At the ML-r²SCAN level, monoclinic Ca4RuRh3 [Pm] shows a reflectance at 633 nm of 51 %.
According to ML-r²SCAN, monoclinic Ca2Te2Pd13Pt2 [C2/m] has a reflectance at 633 nm of 60 %.
According to ML-r2SCAN+rVV10, Mg4Ga6Rh5 [Cmce] has a reflectance at 633 nm of 59 %.
At the ML-r²SCAN level, Sc3ZnCu8 [P3m1] shows a reflectance at 633 nm of 60 %.